Estimated by a model fitted to DFT

{"formula": "trigonal CaCd2P2(10-11)/rhombohedral Y6WO12(11-20) stack", "xc": "ML-predicted r2SCAN+rVV10", "work per unit area to separate the interface into two free surfaces [J m-2]": 0.9}
{"formula": "hexagonal Cd(0001)/tetragonal LiOH(001) stack", "xc": "ML-predicted r2SCAN+rVV10", "remark": "this method failed a lab check: work of separation", "work per unit area to separate the interface into two free surfaces [J m-2]": 0.2}
{"formula": "cubic Au(100)/tetragonal LaSF(101) stack", "xc": "ML-predicted r2SCAN+rVV10", "remark": "this method failed a lab check: work of separation", "work per unit area to separate the interface into two free surfaces [J m-2]": 1.1}
{"formula": "Pbam Ti9Se2(010) on I4/mmm In(110)", "xc": "ML-predicted r2SCAN+rVV10", "work per unit area to separate the interface into two free surfaces [J m-2]": 1.8}